Output of a DFT surrogate for known or invented materials (not simulated directly)

Compound & Space group & Method & Shear modulus μ [GPa] \\
\hline
Ge1 Hf2 K1 Te2 & P$\bar{3}$m1, No. 164 & ML-r²SCAN+rVV10 & 35.4 \\
Bi2 Ca1 Cr1 Nb6 Pd4 & Cm, No. 8 & ML-r²SCAN & 36.7 \\
Cd1 Mn1 O4 Sn1 & Imma, No. 74 & ML-r²SCAN+U & 44.3 \\
Y4PtS2 & I4 & ML-r²SCAN & 38.1 \\
As1 La2 Pt1 & R$\bar{3}$m, No. 166 & ML-r²SCAN+rVV10 & 31.1 \\
Ga1 Ru1 Ta1 & Pnma, No. 62 & ML-r²SCAN & 60 \\
Al5 Ca3 La1 Pd4 Sn1 & I4mm, No. 107 & ML-r²SCAN & 27.3 \\
Mn5 Rh6 Ti1 & Cmmm, No. 65 & ML-r²SCAN & 94 \\
Au1 P1 Se2 Sr4 & P2/m, No. 10 & ML-r²SCAN+rVV10 & 25.2 \\
Nb10Ge7 & P-31m & ML-r²SCAN & 96 \\
aluminium antimonide & P4/nmm, No. 129 & ML-r²SCAN & 13.1 \\
CdZn11Ti24O60 & Imm2 & ML-r²SCAN & 61 \\